K2SnO2 in P-1 by ML-r²SCAN → transverse sound speed 2.11 km/s
Y2CoSi2 in C2/m, monoclinic by ML-r²SCAN → transverse sound speed 3.73 km/s
HfSc6Ge3Sb9Pd13Rh2 in P3, trigonal by ML-r²SCAN → transverse sound speed 2.14 km/s
Eu2VIr5Si2 in P4/mbm, tetragonal by ML-r²SCAN → transverse sound speed 2.46 km/s